Surrogate-model predictions

cubic NbN(100)/WP2(010) interface
functional: ML-predicted r2SCAN+rVV10
work of interfacial separation: 1.83 J/m²

ZnSe(100)/MgBe2N2(10-11) interface
functional: ML-predicted r2SCAN+rVV10
work of interfacial separation: 0.58 J/m²

PtGe2(010)/Mo2N(100) interface
functional: ML-predicted r2SCAN+rVV10
work of interfacial separation: 2.51 J/m²

film of V(110) on AlPO4(10−12)
functional: ML-predicted r2SCAN+rVV10
remark: this method failed a lab check: a work of adhesion's change between two substrates
work of separation (WoS): 1.95 J/m²